{"compound": "rhombohedral LaCuO2(01-12)/orthorhombic CaZrO3(010) heterojunction", "method": "ML-r²SCAN+rVV10 with HSE06 band edges", "valence band offset (film relative to the substrate) [eV]": 1.3}
{"compound": "PtSnO4(CO2)", "space_group": "I4/m", "method": "ML-r²SCAN", "clamped-ion dielectric permittivity ε(∞)": 4.4}
{"compound": "amorphous Si69Al22Sc9 oxynitride with 35% N", "method": "an ML model of a learned potential", "mass density (ρ) [g cm⁻³]": 2.8}
{"compound": "non-crystalline FeTaB (atomic ratio Fe:Ta:B = 79:12:9)", "method": "ML-r²SCAN", "remark": "a learned potential made the glass", "mass density (ρ) [g cm⁻³]": 9.2}